Estimated by a model fitted to DFT

estimated HSE06 run on θ-Al2O3, Na_Al-Cr_i pair (remark: shallow levels aren't counted) finished: 0/-1 charge-state transition energy above the VBM = 3.99 eV
ML-HSE06 run on cuprite Cu2O, single Mo atom replacing Cu directly beside substitutional N on the O site (remark: shallow levels aren't counted) finished: ε(+1/0) referenced to the valence band edge = 0.02 eV
ML-HSE06 run on β-Si3N4, Ag on Si's site next to C on N's site (remark: shallow levels aren't counted) finished: transition level above valence band (+1/0) = 0.98 eV
surrogate HSE06 run on HfZrO4 (space group Pc), Sr_Zr-O_i complex, an ordered alloy (remark: shallow levels aren't counted) finished: transition level above valence band (0/-2) = 1.62 eV
ML-HSE06 run on bulk 2H-MoS2, 1NN complex of the La_Mo substitutional defect with the Mo monovacancy (remark: shallow levels aren't counted) finished: -2/-3 ionization level above the VBM = 1.33 eV
ML-predicted HSE06 run on 4H-SiC, Sc_Si-Sn_Si complex (remark: shallow levels aren't counted) finished: 0/-1 ionization level above the VBM = 0.53 eV
surrogate HSE06 run on wurtzite ZnO, V_Zn-Cu_i complex (remark: shallow levels aren't counted) finished: thermodynamic charge transition level (+1/0) from the valence band = 0.69 eV
ML-HSE06 run on zinc-blende CdTe, B on Cd's site next to a vacancy of Cd (remark: shallow levels aren't counted) finished: energy of the +1/-1 transition above the valence band top = 0.34 eV